Ba0.5Pb0.5HfO3/Ba0.5Sr0.5Zr0.75Sn0.25O3 on KTaO3(001) / an ML model of a dielectric-dependent hybrid + spin-orbit coupling (remark: this method failed a lab check) / conduction band offset E_c(Ba₀.₅Sr₀.₅Zr₀.₇₅Sn₀.₂₅O₃) − E_c(Ba₀.₅Pb₀.₅HfO₃) 1.3 eV
amorphous silicon tantalum oxynitride (Si₀.₅₆Ta₀.₄₄O₁.₂₀₄N₀.₆₇₇) / an ML model of a learned potential / density ρ 5.0 g/cc